# ML estimates for possibly hypothetical materials

We ran ML-DFT (r2SCAN) on NbB in contact with Cd₂SeTe(001) and found that its γ_int is 1.47 J m-2. When amorphous Ga0.9Sr0.1O1.45 on Ge is calculated with ML-r2SCAN with hybrid band edges (remark: a learned potential made the glass; this method failed a lab check), the CBM of Ga₀.₉Sr₀.₁O₁.₄₅ relative to Ge is 0.57 eV. We ran ML-hybrid DFT (HSE06) on N vacancy in Ca3ZrN3 (P-1) (remark: further charges may be stable) and found that its (+/0) level relative to the valence band maximum is 0.91 eV. When the (221) facet of pyrite-type GeO₂ is calculated with ML-DFT (r2SCAN), the γ_surf is 1.03 J m-2. We ran ML-r2SCAN+rVV10 with HSE06 band edges on the Tl(0001)/AlF₃(101̄0) interface and found that its electron barrier height is 1.51 eV. When Mg6Tl3Ga3Ag2Ge4 (Pmmn) is calculated with ML-DFT (r2SCAN), the shear modulus is 21.9 GPa. We ran ML-DFT (r2SCAN) on the (301) facet of Ta₈Ru (I4/mmm, No. 139) and found that its vacuum work function is 4.75 eV. When Pt₉Mg₂Sb (P4/mmm, No. 123) is calculated with ML-DFT (r2SCAN), the resistivity ρ at 300 K is 31.7 uOhm cm. When Ir(111) on ZnF2(100) (rutile structure) is calculated with ML-r2SCAN+rVV10 (remark: this method failed a lab check), the interfacial work of separation is 0.68 J m-2. We ran ML-r2SCAN+rVV10 on CaMoO₄(112)/InF₃(011̄2), lattice match 2 (remark: this method failed a lab check) and found that its interfacial work of separation is 1.21 J m-2. We ran ML-DFT (r2SCAN) on Mg2Ta2V2O9 (P-3c1) and found that its conduction-band effective mass is 4.3 m_e. When (ClH₄)₂Pd(C₂O₄)₂ (P1̄, No. 2) is calculated with ML-hybrid DFT (HSE06), the predicted Eg is 3.45 eV. We ran ML-r2SCAN+rVV10 on the (011̄5) facet of InAgF₆ (R3̄, No. 148) and found that its γ_surf is 0.71 J m-2. When the PtTe₂(0001)/hexagonal MoS₂(0001) interface is calculated with ML-r2SCAN+rVV10 with HSE06 band edges (remark: this method failed a lab check), the electron barrier height is 0.43 eV. We ran ML-DFT (r2SCAN) on the (101̄4) facet of GaCoB₂O₆ (R3̄, No. 148) and found that its IP is 7.22 eV. When GaV₉GdSiO₁₇ (P1̄, No. 2) is calculated with ML-r2SCAN+U, the shear modulus is 77 GPa. We ran ML-DFT (r2SCAN) on the (221) facet of Sc₂Nd₃Ac₃O₁₂ (Cmc2₁, No. 36) (remark: 4f levels left out) and found that its IP is 4.96 eV. We ran ML-r2SCAN with HSE06's shift on a-Si₀.₅₃Al₀.₂₉Y₀.₁₈Ox (remark: a learned potential made the glass; this method failed a lab check) and found that its predicted Tauc band gap is 6.51 eV. When the (001) facet of Ga₄ZnLa₅ (P4/mmm, No. 123) is calculated with ML-DFT (PBEsol), the vacuum work function is 3.68 eV. When the Ir(100)/Sb₂Se₃(101) interface is calculated with ML-r2SCAN+rVV10 with HSE06 band edges (remark: this method failed a lab check), the electron barrier height is 1.03 eV. When Ca on Cd's site in MgCd7Te8 (F-43m) is calculated with ML-r2SCAN+rVV10 with HSE06 band edges (remark: further charges may be stable), the (+/0) level relative to the valence band maximum is 0.01 eV. When a Hg dopant on a Ti site in TiAs₂O₇ (C2/c, No. 15) is calculated with ML-hybrid DFT (HSE06) (remark: further charges may be stable), the acceptor ionization energy (0/-) is 1.32 eV. We ran ML-DFT (r2SCAN) on the (100) facet of Hf₃As (P4₂/n, No. 86) and found that its vacuum work function is 3.48 eV. We ran ML-DFT (r2SCAN) on a film of Pd₃Mn on ZrO₂ (remark: a learned potential made the glass; this method failed a lab check) and found that its effective work function is 4.68 eV.